# Values estimated by a neural network for materials that may not exist (not simulated directly)

Calculations on Sb and Ge on each other's sites in Sr4GeSb (space group C2/c) (charge: 0) with ML-DFT (r2SCAN) yield a swap energy ΔE_swap for two nearby atoms of 0.47 eV.
Calculations on double-layer TaIr2Te3 with ML-r2SCAN+rVV10 (remark: this method failed a lab check) yield an interfacial work of separation of 0.386 J/m2.
With ML-r2SCAN+rVV10 with HSE06 band edges, we obtain for the Fe(110)/scheelite-type BaWO4(101) interface an n-type Schottky barrier of 1.80 eV.
Calculations on a film of HoNiSb(110) (F-43m) on Si3Ge(112) (P-4m2) [diamond structure (110)] with ML-r2SCAN+rVV10 (remark: this method failed a lab check) yield a separation work of 2.13 J/m2.